Estimated by a model fitted to DFT

compound & theory & remark & interfacial work of separation [J/m^2] \\
\hline
film of Zr2Ni(110) on TmMg(110) & surrogate r2SCAN+rVV10 & - & 2.79 \\
film of Zr2Ni(101) on ZrPtGe(001) & surrogate r2SCAN+rVV10 & - & 4.12 \\
film of TaN(10-10) [P-6m2] on HoTl(110) & surrogate r2SCAN+rVV10 & - & 2.3 \\
film of ErMg(111) on ThTe(111) & surrogate r2SCAN+rVV10 & - & 2.45 \\
film of VB2(10-11) on Sn(110) & surrogate r2SCAN+rVV10 & - & 1.55 \\
film of MgPd(110) on PtSe2(0001) & surrogate r2SCAN+rVV10 & - & 1.24 \\
film of Cs2P3(111) on AlSb(110) & surrogate r2SCAN+rVV10 & - & 0.32 \\
Fm-3m ScB12(111) on P63/mmc BN(0001) & surrogate r2SCAN+rVV10 & this method failed a lab check: work of separation & 0.41 \\
Pm-3m LuMg(110) on P-3m1 AgScSe2(10-14) & surrogate r2SCAN+rVV10 & this method failed a lab check: work of separation & 2.08 \\
CuAu(101) bonded to Sr-terminated SrZrO3(010) (orthorhombic perovskite structure) & surrogate r2SCAN+rVV10 & this method failed a lab check: a work of adhesion's change between two substrates & 0.93 \\
film of ScNiSb(110) on LaLuO3(001) & surrogate r2SCAN+rVV10 & - & 2.04 \\
film of Mo2B(101) on Ga(100) & surrogate r2SCAN+rVV10 & - & 3.38 \\
film of AlB2-type YSi2(11-20) on Cs2S3(110) & surrogate r2SCAN+rVV10 & this method failed a lab check: work of separation & 0.51 \\
film of Sn(110) on AcH2(111) & surrogate r2SCAN+rVV10 & - & 1.3 \\
film of LaRh(010) on ThCl4(101) & surrogate r2SCAN+rVV10 & this method failed a lab check: work of separation & 0.63 \\
RuAl(110) on TiAl-ended Ti3AlN(001) (antiperovskite structure) & surrogate r2SCAN+rVV10 & this method has passed no lab check, and failed one on pairs that react & 4.02 \\
film of LiTa3O8(110) on Ca2SiO4(010) & surrogate r2SCAN+rVV10 & - & 0.96 \\
R-3c Ga2O3(10-11) on P-31m Li2ZrF6(10-10) & surrogate r2SCAN+rVV10 & - & 0.8 \\
film of ScRh3(111) on SrTiO3(100) & surrogate r2SCAN+rVV10 & this method failed a lab check: work of separation & 1.85 \\
film of La2O2S(0001) on BaH2(001) & surrogate r2SCAN+rVV10 & - & 0.82 \\
film of AgLaOS(001) on BaCu2O2(001) & surrogate r2SCAN+rVV10 & - & 1.84 \\
film of Cu2GeTe3(010) on trigonal SiO2(10-11) & surrogate r2SCAN+rVV10 & this method failed a lab check: work of separation & 1.01 \\
film of Na(100) on Ta2C(01-11) & surrogate r2SCAN+rVV10 & - & 1.13 \\
Pnma Ni2Ge(100) on I4/mmm Bi2O2Se(103) & surrogate r2SCAN+rVV10 & this method failed a lab check: work of separation & 1.27 \\
film of Cu3Au(110) on RbBr(100) & surrogate r2SCAN+rVV10 & this method failed a lab check: work of separation & 0.44 \\
P63/mmc Ti3Al(0001) on P4mm PbTiO3(100) & surrogate r2SCAN+rVV10 & this method failed a lab check: work of separation & 2.88 \\
film of PtSn(10-10) on Co2Si(101) & surrogate r2SCAN+rVV10 & - & 2.67 \\
film of Fe3C(010) on trigonal La2O3(0001) & surrogate r2SCAN+rVV10 & this method failed a lab check: work of separation & 1.75 \\
film of NbGa3(112) on YRh2(100) & surrogate r2SCAN+rVV10 & - & 3.54 \\
I4/mmm Na2HgO2(001) on F-43m LiZnN(110) & surrogate r2SCAN+rVV10 & - & 1.05 \\
film of NdSe(100) on CaSc2O4(001) & surrogate r2SCAN+rVV10 & this method failed a lab check: work of separation & 1.1 \\
film of TaTe2(20-1) on Cr2AlC(0001) & surrogate r2SCAN+rVV10 & - & 1.94 \\